Rough figures, taken from calculations and perturbed at random.

The approximate hybrid DFT (HSE06) value of the binding energy E_b (energy cost of separating the pair) for neutral pair from neutral constituents for a defect pair of an interstitial Ni atom and a Sn substitutional in Si (remark: Sn_Si–Ni_i(0) is lower with its parts further apart) is -0.2 eV.
Note that the approximate PBE0 E(−/0) - E_VBM for W substituting for Hf in HfZrO4 (Pc, atomically ordered alloy) is 4.7 eV.
Note on C on O's site next to Si on Hf's site in HfZrO4 (Pc, an ordered alloy): metastable E_CBM - E(0/+) with approximate hybrid DFT (HSE06) is 2.1 eV.
For vanadium migration by the interstitial mechanism in ZrO2 (P21/c, monoclinic, charge +5), approximate DFT (r2SCAN) gives the three-dimensional diffusion barrier (upper limit) as about 2.59 eV.
The approximate DFT (r2SCAN) value of the E_rel (lowest found at r = 5.68 Å, q = 0, zero at the nearest pair) for a defect pair of a Sb substitutional and a B substitutional in Ge is 0.17 eV.
The approximate DFT (r2SCAN) rigid work of separation for Zr3Si on top of amorphous ZrO2 (remark: a learned potential made the glass) is about 4.14 J/m2.
Here the binding energy E_b (energy cost of separating the pair) for neutral pair from neutral constituents for a defect pair of P substituting for Si and N substituting for O in zircon (ZrSiO4) is given by approximate hybrid DFT (HSE06) as 4.99 eV.
Within approximate r²SCAN+rVV10 with HSE06 band edges, the n-type Schottky barrier for Pnma Cr3C(010) on Fm-3m PbSe(111) (remark: this method failed a lab check: a barrier's change between two metals on one substrate) comes to about -0.60 eV.
If approximate r²SCAN+rVV10 with HSE06 band edges is used for WSeS on PtTeSe, the resulting conduction-band offset (top layer minus the bottom layer) is 0.21 eV.
At the approximate dielectric-dependent hybrid + spin-orbit coupling level, the conduction-band offset (second layer minus the first layer) for the LaSc0.25In0.75O3/SrHf0.75Sn0.25O3 heterojunction, pseudomorphic on SrHf0.75Sn0.25O3(001) (remark: this method failed a lab check: barrier for electrons) is 0.42 eV.
For the tetragonal ZrSiS(001)/monoclinic Y2MoO6(100) interface (remark: this method failed a lab check: a barrier's change between two metals on one substrate), the approximate r²SCAN+rVV10 with HSE06 band edges n-type Schottky barrier is about 0.49 eV.
For the unrelaxed W_sep of the TiTe2–1L PbI2 interface, approximate r²SCAN+rVV10 yields about 0.3 J/m2.
The approximate HSE06 + spin-orbit coupling result for the impurity segregation energy from the bulk of Se in a void on the film side of the a-Ti0.50(Si,Ge)0.50/Si0.5Ge0.5 interface (sample 10, site 3, coordinated by 3 Ti, 1 Ge and 3 Si) is -2.4 eV.
For the electron Schottky barrier shift Δφ_Bn for sample 4 of Si0.5Ge0.5 contacted by amorphous Ti0.33(Si,Ge)0.67 with the Si atom at site 1 of plane 3 (adjacent to 3 Ge and 1 Si) replaced by Se, the approximate HSE06 + spin-orbit coupling value is about -0.7 eV.
